Rough figures, taken from calculations and perturbed at random

At the approximate HSE06 level, a nearest-neighbor pair of N substituting for O and substitutional Ba on the Hf sublattice in monoclinic HfO2 [P21/c] shows a binding energy for Ba_Hf(-2) + N_O(-1) → Ba_Hf–N_O(-3) of -0.99 eV.
At the approximate HSE06 level, Cl on O's site next to Sn on Zn's site in zincite (ZnO) shows a fixed-charge binding energy for Cl_O(+1) + Sn_Zn(+2) → Cl_O–Sn_Zn(+3) of -1.3 eV.
At the approximate HSE06 level, the Ti vacancy as a nearest neighbour of Nb substituting for Ti in rutile TiO2 [P42/mnm] (remark: sensitive to the host's soft mode; the host may rearrange around Nb_Ti–v_Ti(+1); the host may rearrange around v_Ti(0)) shows a binding energy for E_F pinned at the host's own trapped hole's level of 0.21 eV.
At the approximate HSE06 level, substitutional F on the O sublattice next to Ti on the Al site in α-Al2O3 shows a pair binding energy at total charge 0 of 0.18 eV.
At the approximate HSE06 level, substitutional S on the P site in the first coordination shell of the Cd-on-In substitution in zinc-blende InP shows a charge-conserving binding energy for Cd_In(-1) + S_P(+1) → Cd_In–S_P(0) of 1.02 eV.
At the approximate HSE06 level, substitutional carbon on the silicon sublattice next to a titanium atom occupying a silicon site in β-Si3N4 shows a binding energy of the neutral pair of 0.31 eV.
According to approximate HSE06, a nearest-neighbor pair of C in place of one N atom and a B atom occupying an Al site in wurtzite AlN (remark: B_Al–C_N(+3) has rearranged away from the named sites) has a reaction energy gain for B_Al(+1) + C_N(+1) + h⁺ → B_Al–C_N(+3) of 2.87 eV.
According to approximate HSE06, B substituting for Si and one P atom in place of a host Si atom on neighbouring sites in Si2N2O [Cmc21] (remark: some electrons of B_Si–P_Si(-4) may be the host's own; B_Si–P_Si(-4) may not be converged; the host may rearrange around B_Si–P_Si(-4); some electrons of P_Si(-3) may be the host's own) has a binding energy (positive if they attract) (Fermi level at the conduction band's bottom) of -1.36 eV.